* MnInTa4S8 (F-43m): ML-r2SCAN phonon free energy F_ph(298 K) -1 meV per atom
* monoclinic Sr2NpO5 (#15): ML-r2SCAN phonon free energy F_ph(298 K) 15 meV per atom
* rhombohedral Cd2VAsO6 (#146): ML-r2SCAN+U phonon free energy F_ph(298 K) 33 meV per atom
* orthorhombic RbIn(SCN)4 (#18): ML-r2SCAN phonon free energy F_ph(298 K) 39 meV per atom
* monoclinic ZrP5 (#11): ML-r2SCAN phonon free energy F_ph(298 K) 21 meV per atom
* orthorhombic SrBe2Si2O7 (#31): ML-r2SCAN phonon free energy F_ph(298 K) 81 meV per atom
* SrB2S4 (P4/nbm): ML-r2SCAN phonon free energy F_ph(298 K) 30 meV per atom
* triclinic Ba3MgTa2WO12 (#2): ML-r2SCAN+U phonon free energy F_ph(298 K) 28 meV per atom
* tetragonal BaThMnO4 (#107): ML-r2SCAN+U phonon free energy F_ph(298 K) 4 meV per atom
* hexagonal YLuCuAsPt (#194): ML-r2SCAN phonon free energy F_ph(298 K) -45 meV per atom
* cubic Sr6Mg22Al (#225): ML-r2SCAN phonon free energy F_ph(298 K) -28 meV per atom
* tetragonal PtGaO4 (#109): ML-r2SCAN phonon free energy F_ph(298 K) 53 meV per atom
* Ba7Rh(AlO3)6 (R-3): ML-r2SCAN phonon free energy F_ph(298 K) 32 meV per atom
* Sr3Fe2WO9 (P3): ML-r2SCAN+U phonon free energy F_ph(298 K) 25 meV per atom
* rhombohedral Cs3AgTeS (#146): ML-r2SCAN+rVV10 phonon free energy F_ph(298 K) -87 meV per atom
* orthorhombic Co3P2O8 (#36): ML-r2SCAN+U phonon free energy F_ph(298 K) 62 meV per atom
* orthorhombic LiSrLaO3 (#62): ML-r2SCAN+U phonon free energy F_ph(298 K) 18 meV per atom
* La3LuO3N2 (Pnma): ML-r2SCAN phonon free energy F_ph(298 K) 6 meV per atom
* monoclinic LaTi5Mn6Ge7 (#12): ML-r2SCAN phonon free energy F_ph(298 K) -11 meV per atom
* orthorhombic TlYCdTe3 (#63): ML-r2SCAN phonon free energy F_ph(298 K) -78 meV per atom
* SrCu2Ga (R-3m): ML-r2SCAN phonon free energy F_ph(298 K) -41 meV per atom
* triclinic SrSi9Te8N4 (#1): ML-r2SCAN phonon free energy F_ph(298 K) 2 meV per atom
* monoclinic PrCuSi2 (#11): ML-r2SCAN phonon free energy F_ph(298 K) -6 meV per atom
* monoclinic KMgBO3 (#15): ML-r2SCAN phonon free energy F_ph(298 K) 62 meV per atom
* monoclinic NaLi7Cu5S10 (#8): ML-r2SCAN phonon free energy F_ph(298 K) 2 meV per atom
* pyroxene CaMnGe2O6: ML-r2SCAN+U phonon free energy F_ph(298 K) 42 meV per atom
* LaI3 (R-3c): ML-r2SCAN+rVV10 phonon free energy F_ph(298 K) -88 meV per atom
* orthorhombic MoO3 (#19): ML-r2SCAN phonon free energy F_ph(298 K) 49 meV per atom
* hexagonal Ra5Nb2O9Cl2 (#194): ML-r2SCAN phonon free energy F_ph(298 K) -5 meV per atom
* HfCd2 (P63/mmc): ML-r2SCAN phonon free energy F_ph(298 K) -58 meV per atom
* tetragonal Sn11As4O24 (#88): ML-r2SCAN phonon free energy F_ph(298 K) 26 meV per atom
* tetragonal K3MnCl5 (#140): ML-r2SCAN+U+rVV10 phonon free energy F_ph(298 K) -46 meV per atom